Machine-learning estimates, not calculations

Formula; Symmetry; System; Method; Remark; Result
cubic carbon; Fd-3m, #227; complex of Pd at a substitutional site and H at an interstitial site; surrogate HSE06; -; binding energy (positive if they attract) (Pd_C(-1) + H_i(0) → Pd_C–H_i(-1)) 2.51 eV
2H-molybdenum disulfide; P63/mmc, #194; complex of a C-for-S substitution and a Sb-for-Mo substitution; ML-HSE06; shallow levels aren't counted; transition level below conduction band (-1/-2) 0.17 eV
bixbyite indium oxide; Ia-3, #206; complex of a Hf-for-In substitution and Cr at an interstitial site; ML-predicted HSE06; -; binding energy (positive if they attract) (Hf_In(+1) + Cr_i(+2) → Hf_In–Cr_i(+3)) -0.71 eV
β-Ga2O3; C2/m; Ga on O's site next to Sc on Ga's site; ML-HSE06; -; binding energy (positive if they attract) (Ga_O(+5) + Sc_Ga(0) → Ga_O–Sc_Ga(+5)) 0.41 eV
4H-silicon carbide; -; diffusion of C-site Mn via C vacancies, q = -1; estimated HSE06; -; migration barrier 4.45 eV
w-aluminum nitride; -; complex of a Fe-for-Al substitution and a Ti-for-Al substitution; surrogate HSE06; shallow levels aren't counted; transition level below conduction band (0/-1) 1.54 eV
rutile germanium dioxide; P42/mnm, #136; germanium divacancy; ML-HSE06; -; binding energy (positive if they attract) (v_Ge(0) + v_Ge(0) → v_Ge–v_Ge(0)) 1.62 eV
monoclinic zirconia; P21/c, #14; complex of a Ga-for-Zr substitution and Cu at an interstitial site; surrogate HSE06; -; binding energy (positive if they attract) (between neutral defects) 4.77 eV